# Output of a DFT surrogate for materials that may not exist

amorphous Ta₂O₅–ZrO₂–BaO (62.6 mol% Ta₂O₅, 27.6 mol% ZrO₂, 9.8 mol% BaO) / ML-r²SCAN (remark: a learned potential made the glass) / static dielectric constant: 19.3
amorphous (HfO₂)₀.₅₂₉(La₂O₃)₀.₂₅₇(Al₂O₃)₀.₂₁₃ / ML-r²SCAN (remark: a learned potential made the glass) / static dielectric constant: 18.5